Estimated by a model fitted to DFT

compound & space group & case & method & remark & result \\
\hline
HfO2 & Pca21 & complex of a B_Hf substitution and an extra, interstitial oxygen atom & estimated HSE06 & shallow levels aren't counted & transition level for +1/0 relative to the VBM 1.42 eV \\
3C-SiC & - & substitutional Cl on the C sublattice beside substitutional C on the Si sublattice & surrogate HSE06 & - & binding energy (positive if they attract) (C_Si(0) + Cl_C(+3) → C_Si–Cl_C(+3)) 1.36 eV \\
m-ZrO2 & - & Sc_Zr-W_Zr pair & surrogate HSE06 & shallow levels aren't counted & ε(+2/+1) measured down from the conduction band edge 4.96 eV \\